Estimates, from a fitted model

Among its properties, La₄Cu₂Si has an ML-estimated volume per atom of 28 Å^3.

Among its properties, Br₃Os has an ML-estimated thermal conductivity of 1.41 W/(m K).

Among its properties, Hf₃Pd₃Sb₄ has an ML-estimated thermal conductivity of 3.36 W/(m K).

Among its properties, Lu₂Mn₂Tl₆Pb₃O₁₃ has an ML-estimated high-frequency dielectric constant of 5.8.

Among its properties, CuNi2I has an ML-estimated formation energy of -0.08 eV/atom.

Among its properties, V₂Ge₀.₃₆As₀.₆₄C has an ML-estimated Debye temperature of 565 K.

Among its properties, Bi₃Se₂N₀.₉₈P₀.₀₂O₁₁ has an ML-estimated band gap of 4.22 eV.

Among its properties, Pb0.9Mn0.1S has an ML-estimated thermal conductivity of 0.79 W/(m K).

Among its properties, LaYb₂NbS₇ has an ML-estimated polycrystalline Young's modulus of 93 GPa.

Among its properties, AlLa2 has an ML-estimated incompressibility of 45.0 gigapascals.

Among its properties, Ba₆ZrO₈ has an ML-estimated band gap of 4.15 eV.

Among its properties, CsLaCuS₂.₈₅Se₀.₁₅ has an ML-estimated band gap of 2.34 eV.

Among its properties, Cu(NSnS)2 (P-1) has an ML-estimated volume per atom of 17.7 Å^3.

Among its properties, FePd5 has an ML-estimated incompressibility of 173 gigapascals.

Among its properties, Cs₂LiI₃ has an ML-estimated thermal conductivity of 0.52 W/(m K).

Among its properties, V₃Gd₂Cu₉P₇ has an ML-estimated polycrystalline Young's modulus of 147 GPa.